Surrogate-model predictions

Formula & Space group & System & Method & Remark & Result \\
\hline
m-ZrO$_2$ & - & oxygen–zirconium divacancy ($\mathrm{Va_{O}}$–$\mathrm{Va_{Zr}}$) & ML-estimated DFT-HSE06 & shallow levels aren't counted & transition level below conduction band (+1/0) 3.62 eV \\
corundum (Al$_2$O$_3$) & - & Si–Cl complex ($\mathrm{Si_{Al}}$–$\mathrm{Cl_{i}}$) & ML-estimated DFT-HSE06 & shallow levels aren't counted & transition level below conduction band (+1/0) 4.07 eV \\
wurtzite GaN & #186 & Te–Y complex ($\mathrm{Te_{N}}$–$\mathrm{Y_{Ga}}$) & ML-estimated DFT-HSE06 & shallow levels aren't counted & transition level below conduction band (+2/+1) 2.83 eV \\
4H-SiC & #186 & Cl–N complex ($\mathrm{Cl_{i}}$–$\mathrm{N_{i}}$) & estimated DFT-HSE06 & shallow levels aren't counted & transition level below conduction band (+1/0) 2.15 eV \\
zinc-blende SiGe & F-43m & C on Si's site next to interstitial Cr, an ordered alloy & ML-estimated DFT-HSE06 & shallow levels aren't counted & transition level below conduction band (+2/+1) 1.07 eV \\
monoclinic HfO$_2$ & - & Fe–Co complex ($\mathrm{Fe_{Hf}}$–$\mathrm{Co_{i}}$) & ML-estimated DFT-HSE06 & shallow levels aren't counted & transition level below conduction band (-2/-3) 0.18 eV \\
sinoite (Si$_2$N$_2$O) & - & Ag at the Si position neighboring interstitial vanadium & estimated DFT-HSE06 & shallow levels aren't counted & transition level below conduction band (+2/+1) 5.45 eV \\
hexagonal GeO$_2$ & - & Ge–Li complex ($\mathrm{Ge_{O}}$–$\mathrm{Li_{i}}$) & surrogate DFT-HSE06 & shallow levels aren't counted & transition level below conduction band (+2/+1) 3.54 eV \\
bixbyite In2O3 & Ia-3 & Si on O's site next to Sn on In's site & ML-estimated DFT-HSE06 & shallow levels aren't counted & transition level below conduction band (+5/+3) 1.02 eV \\